formula  symmetry  case  theory  ΔE$_{f}$ [eV]
Sr-Ir-Zn compound SrIr$_{3}$Zn$_{2}$  P6/mmm, hexagonal  $\mathrm{V_{Zn}}^{×}$ center, zinc-rich environment  ML-r2SCAN  1.91
yttrium manganese telluride Y$_{2}$Mn$_{10}$Te$_{7}$  C2/m, monoclinic  $\mathrm{V_{Te}}^{×}$ center, tellurium-rich environment  ML-r²SCAN+rVV10  3.08
neodymium tin sulfide Nd$_{2}$SnS$_{5}$  P-1, triclinic  $\mathrm{V_{S}}^{×}$ center, sulfur-rich environment  ML-r2SCAN  1.11
neodymium chromium arsenide NdCr$_{2}$As$_{6}$  Immm, orthorhombic  $\mathrm{V_{Cr}}^{×}$ center, chromium-rich environment  ML-r2SCAN  1.47
zinc barium selenide ZnBa$_{2}$Se$_{3}$  Imm2, orthorhombic  $\mathrm{V_{Se}}^{×}$ center, selenium-rich environment  ML-r²SCAN+rVV10  3.53
Tb2ErCa3  C2/c  neutral Er vacancy, Er-rich  ML-r2SCAN  1.28
CuSiO$_{3}$  Pmma, orthorhombic  $\mathrm{V_{O}}^{×}$ center, oxygen-rich environment  ML-r²SCAN+rVV10  4.38
LiGe3Te4  Pm  neutral Ge vacancy, Ge-rich  ML-r²SCAN+rVV10  0.48
francium calcium hafnium nitride Fr$_{2}$CaHf$_{2}$N$_{4}$  R-3m, rhombohedral  $\mathrm{V_{N}}^{×}$ center, nitrogen-rich environment  ML-r2SCAN  3.29
ZrTi$_{7}$Co$_{8}$Ge$_{7}$Pb  P-1, triclinic  $\mathrm{V_{Ti}}^{×}$ center, titanium-rich environment  ML-r2SCAN  2.28
BONH$_{2}$  P1, triclinic  $\mathrm{V_{N}}^{×}$ center, nitrogen-rich environment  ML-r2SCAN  4.65
MgCu$_{2}$GeTe$_{4}$  I-42m, tetragonal  $\mathrm{V_{Cu}}^{×}$ center, copper-rich environment  ML-r2SCAN  0.26